Estimated by a model fitted to DFT

crystal	functional	remark	work of separation [J/m2]
orthorhombic NiSi(001)/orthorhombic ZnGeN$_2$(010)	estimated r²SCAN+rVV10	this method failed a lab check: work of separation	2.59
hexagonal Ti(10$\bar{1}$0)/L21 Co$_2$FeAl(110)	estimated r²SCAN+rVV10	-	4.64
trigonal V$_6$C$_5$(0001)/bcc Na(111)	estimated r²SCAN+rVV10	-	1.48
fcc Co(110)/tetragonal W$_5$Si$_3$(100)	estimated r²SCAN+rVV10	-	3.72
orthorhombic NiSi(011)/orthorhombic BaCO$_3$(001)	estimated r²SCAN+rVV10	this method failed a lab check: work of separation	0.9
L12 NbIr$_3$(110)/cubic Ge(100)	estimated r²SCAN+rVV10	this method failed a lab check: work of separation	3.63
rhombohedral Pd$_{20}$Te$_7$(11$\bar{2}$0)/kagome CoSn(20$\bar{2}$1)	estimated r²SCAN+rVV10	-	2.39
I4/mmm NbPd3(101) on P42/mnm V8N(100)	estimated r²SCAN+rVV10	-	4.82
F-43m ZnTe(100) on F-43m ScPtSb(110)	estimated r²SCAN+rVV10	-	0.85
hexagonal YB$_2$(11$\bar{2}$0)/cubic AlP(110)	estimated r²SCAN+rVV10	this method failed a lab check: work of separation	2.3
P4/mmm CuAu(001) on Fm-3m Al(100)	estimated r²SCAN+rVV10	-	3.83
P4/mmm NbIr(110) on R-3m NaHoS2(10-14)	estimated r²SCAN+rVV10	this method failed a lab check: work of separation	1.78